The following values are all machine-learning estimates of the named functional's results, rather than calculations or measurements. Some random noise has been added.

For reference, the surrogate r2SCAN interfacial work of separation (both surfaces relaxed, impurity retained by the one that binds it more strongly) for TiAl-ended antiperovskite-type Ti3AlN(001) coated with Ta(110), with B at 0.56 monolayer coverage at the boundary (remark: not checked against measurements) is 4.58 J/m2.
For a system consisting of a single S atom replacing Si placed at the RhGa (relaxed from COD 1540930)-on-Si(001) interface (remark: an idealized interface), the surrogate r2SCAN interface segregation energy (referenced to the dopant inside the semiconductor, negative if the best interface site attracts it) is -1.7 eV.
For Ba at a site normally held by Si with substitutional Sr on the Ge site as its nearest neighbour in SiGe, ordered as zinc blende (the real alloy is random), the neutral-pair binding energy expected from surrogate HSE06 is 2.2 eV.
This section concerns an interface between Sc (hcp) and Ge(110) containing a single Zn interstitial (remark: an idealized interface), whose segregation energy (best interface site versus semiconductor bulk, negative values favour pile-up) in surrogate r2SCAN is -2.3 eV.
Note on an interface between amorphous Ti0.6Zn0.4O1.6 and SiGe(001) containing Ga on the Si sublattice (remark: an idealized interface; a learned potential made the glass): segregation energy (final minus initial energy as the dopant leaves the semiconductor interior for the best interface site) with surrogate r2SCAN is -0.3 eV.
Surrogate r2SCAN predicts the work of separation after relaxation for a film of La(111) on Ti2N(101) (anti-rutile structure) with 8.8 atoms/nm² of F at the interface (remark: not checked against measurements) to be 1.3 J/m².
Method: surrogate r2SCAN; property: segregation energy (final minus initial energy as the dopant leaves the semiconductor interior for the best interface site); structure: an extra C atom between lattice sites at the interface between YIr2 and Ge(110) (remark: an idealized interface); value: about -2.44 eV.
